Q: What does ML-r²SCAN+rVV10 give for Pt(111) on RuB2(210) (ruthenium diboride structure) (remark: this method failed a lab check)?
A: The wetting angle is 22 deg.

Task: estimate the ML-r²SCAN+rVV10 result for TiAl(101) on TaN-ended Ta2N(−12−11) (ε-Fe2N structure) (remark: this method failed a lab check).
Answer: wetting angle 28 deg

Q: What does ML-r²SCAN+rVV10 give for Pb(111) on GaPO4(01−12) (berlinite type) (remark: this method failed a lab check)?
A: The wetting angle is 88 deg.

Task: estimate the ML-r²SCAN+rVV10 result for Pt3Sn(111) on TiSi2(010) (C54 structure) (remark: this method failed a lab check).
Answer: wetting angle 8 deg

Task: estimate the ML-r²SCAN+rVV10 result for K(110) on Mo2N(101) (anti-anatase type) (remark: this method failed a lab check).
Answer: wetting angle 0 deg

Q: What does ML-r²SCAN+rVV10 give for In(101) on YPO4(100) (zircon structure) (remark: this method failed a lab check)?
A: The wetting angle is 93 deg.

Task: estimate the ML-r²SCAN+rVV10 result for Au(001) on ThO2(111) (fluorite type) (remark: this method failed a lab check).
Answer: wetting angle 115 deg

Q: What does ML-r²SCAN+rVV10 give for NiAl(110) on TiO2(100) (rutile structure) (remark: this method failed a lab check)?
A: The wetting angle is 126 deg.